Output of a DFT surrogate for real and hypothetical materials:

amorphous Hf55Zn25Al20 oxide was studied in ML-r2SCAN+rVV10 (remark: a learned potential made the glass), where its Young's modulus (Y) equals 137 GPa.
amorphous Al₀.₃₉Mg₀.₂₂Ga₀.₂₂Sc₀.₁₇O₁.₃₉ was studied in an ML model of a learned potential, where its density ρ equals 3.4 g/cc.
Within ML-r2SCAN and r2SCAN+rVV10, Na₂CrO₂S₂ (C2/c, no. 15) is found to have an ε∞ of 4.2.
O on the Se site in Mg₂Zn₃SeS₄ (I4̄m2, no. 119) was studied in ML-hybrid DFT (HSE06) (remark: further charges may be stable), where its donor level (1+/0) above Ev equals 0.0 eV.
Within ML-DFT (r2SCAN), Sc₂AuAl (P4/mmm, no. 123) is found to have a formation energy per atom of -0.7 eV/atom.
Within ML-DFT (r2SCAN), a neutral Er vacancy in Er₂Pt₂Pb (P4/mbm, no. 127) (Er-rich regime) is found to have an energy of formation of 3.9 eV.
the Ga₂SnTe (113) surface (P4̄m2, no. 115) was studied in ML-DFT (r2SCAN), where its γ_surf equals 0.6 J/m2.
Zr₈W₄O₁₆(NO₄)(PO₄)₇ (P1, no. 1) was studied in ML-hybrid DFT (HSE06), where its predicted electronic band gap equals 3.8 eV.